# Estimates from a network trained on simulations for known or invented materials (not first-principles results)

[ML-r2SCAN+rVV10] Sr-terminated SrZrO3(101) (orthorhombic perovskite type) covered by Tl(0001) (remark: this method failed a lab check): W_sep = 0.6 J/m2